Surrogate-model predictions

At the ML-HSE06 level, a F-on-O substitution neighboring Co in an interstitial position (F_O–Co_i) in alpha-Al2O3 (R-3c) (remark: shallow levels aren't counted) shows a (1+/0) thermodynamic transition level above the valence band edge of 6.25 eV.

At the ML-estimated HSE06 level, Cr in an interstitial position neighboring Fe in an interstitial position (Cr_i–Fe_i) in monoclinic HfO2 (remark: shallow levels aren't counted) shows a (2+/1+) thermodynamic transition level above the valence band edge of 3.31 eV.

According to estimated HSE06, an O self-interstitial neighboring vanadium in an interstitial position in β-Ga2O3 (remark: shallow levels aren't counted) has a (3+/1+) thermodynamic transition level above the valence band edge of 1.71 eV.

According to ML-HSE06, a W-on-Ga substitution neighboring Cu in an interstitial position (W_Ga–Cu_i) in hexagonal GaN (remark: shallow levels aren't counted) has a (4+/3+) thermodynamic transition level above the valence band edge of 0.75 eV.

According to estimated HSE06, a C-on-Al substitution neighboring a Mn-on-Al substitution (C_Al–Mn_Al) in w-AlN (remark: shallow levels aren't counted) has a (0/1−) thermodynamic transition level above the valence band edge of 4.37 eV.